Within ML-r2SCAN with HSE06 band edges, a Ga substitutional on Li in Ge1 Li4 O4 (Cmcm, no. 63) (growth conditions giving the lowest defect formation energy) (remark: further charges may be stable) is found to have a formation energy with Fermi level at valence band top (charge 0) of 3.85 eV.

Interstitial Cs in Cs1 Fr1 Te1 (Pnma, no. 62) (growth conditions giving the lowest defect formation energy) was studied in ML-r2SCAN+rVV10 with HSE06 band edges (remark: further charges may be stable), where its formation energy with Fermi level at valence band top (charge 0) equals 1.56 eV.

Within ML-r2SCAN with HSE06 band edges, a Cl substitutional on O in La2 O9 Se3 (Pnma, no. 62) (growth conditions giving the lowest defect formation energy) (remark: further charges may be stable) is found to have a formation energy with Fermi level at valence band top (charge 0) of 1.29 eV.

Within ML-r2SCAN with HSE06 band edges, a Mg substitutional on Y in O4 Ta1 Y1 (P2/c, no. 13) (growth conditions giving the lowest defect formation energy) (remark: further charges may be stable) is found to have a formation energy with Fermi level at valence band top (charge 0) of 2.47 eV.

Within ML-r2SCAN with HSE06 band edges, an interstitial H atom in Cu2 Ge1 S4 Zn1 (I4̄, no. 82) (growth conditions giving the lowest defect formation energy) (remark: further charges may be stable) is found to have a formation energy with Fermi level at valence band top (charge 0) of 2.38 eV.

A Ga substitutional on Al in Al1 Sb1 (P6₃mc, no. 186) (growth conditions giving the lowest defect formation energy) was studied in ML-r2SCAN+rVV10 with HSE06 band edges (remark: further charges may be stable), where its formation energy with Fermi level at valence band top (charge 0) equals 0.01 eV.

Within ML-r2SCAN with HSE06 band edges, interstitial Cu in TiCoSb (F-43m) (in the growth that favours it most) (remark: further charges may be stable) is found to have a formation energy with Fermi level at valence band top (charge 0) of 2.26 eV.

Within ML-r2SCAN+rVV10 with HSE06 band edges, a Sn substitutional on In in Ga1 In1 S3 (Cmc2₁, no. 36) (growth conditions giving the lowest defect formation energy) (remark: further charges may be stable) is found to have a formation energy with Fermi level at valence band top (charge 0) of 0.67 eV.

Within ML-r2SCAN with HSE06 band edges, a F substitutional on O in Al10 B12 Ba8 O41 (P1̄, no. 2) (growth conditions giving the lowest defect formation energy) (remark: further charges may be stable) is found to have a formation energy with Fermi level at valence band top (charge 0) of 2.55 eV.

An O substitutional on S in Ba1 Ge1 S4 Zn1 (I222, no. 23) (growth conditions giving the lowest defect formation energy) was studied in ML-r2SCAN with HSE06 band edges (remark: further charges may be stable), where its formation energy with Fermi level at valence band top (charge 0) equals 0.76 eV.

Within ML-r2SCAN with HSE06 band edges, a Mn substitutional on Ca in ordered Sr₀.₂Ca₀.₈O (C2/m, no. 12) (growth conditions giving the lowest defect formation energy) (remark: further charges may be stable) is found to have a formation energy with Fermi level at valence band top (charge 0) of 0.58 eV.

A Co substitutional on Al in ordered AlSb₀.₁₂₅As₀.₈₇₅ (F4̄3m, no. 216) (growth conditions giving the lowest defect formation energy) was studied in ML-r2SCAN with HSE06 band edges (remark: further charges may be stable), where its formation energy with Fermi level at valence band top (charge 0) equals 1.96 eV.

Ni vacancy in Ni2CdSnTeS3 (Cm) (in the growth that favours it most) was studied in ML-r2SCAN+rVV10 with HSE06 band edges (remark: further charges may be stable), where its formation energy with Fermi level at valence band top (charge 0) equals 0.98 eV.

Within ML-r2SCAN with HSE06 band edges, an Y substitutional on Bi in Bi4 Mn3 O12 (Pc, no. 7) (growth conditions giving the lowest defect formation energy) (remark: further charges may be stable) is found to have a formation energy with Fermi level at valence band top (charge 0) of 0.41 eV.

Within ML-r2SCAN with HSE06 band edges, a F substitutional on S in P2 S6 Sr2 (P2₁/c, no. 14) (growth conditions giving the lowest defect formation energy) (remark: further charges may be stable) is found to have a formation energy with Fermi level at valence band top (charge 0) of 1.62 eV.

A S substitutional on P in Cd1 Ge1 P2 (I4̄2d, no. 122) (growth conditions giving the lowest defect formation energy) was studied in ML-r2SCAN with HSE06 band edges (remark: further charges may be stable), where its formation energy with Fermi level at valence band top (charge 0) equals 1.62 eV.